Formula & Method & Remark & Young's modulus [GPa] \\
\hline
non-crystalline (B$_2$O$_3$)$_{0.333}$(SiO$_2$)$_{0.6}$(CaO)$_{0.067}$ & ML-r²SCAN+rVV10 & a learned potential made the glass & 41.2 \\
non-crystalline (HfO$_2$)$_{0.73}$(TeO$_2$)$_{0.212}$(Al$_2$O$_3$)$_{0.058}$ & ML-r²SCAN+rVV10 & a learned potential made the glass & 117 \\
a-Mo$_{58}$Cu$_{42}$ (at.%) & ML-r2SCAN meta-GGA & a learned potential made the glass; the modulus is about 15% above a fully relaxed glass's & 141 \\
non-crystalline B$_{69}$C$_{27}$H$_4$ (mass density 1.639 g cm⁻³) & ML-r²SCAN+rVV10 & a learned potential made the glass & 153 \\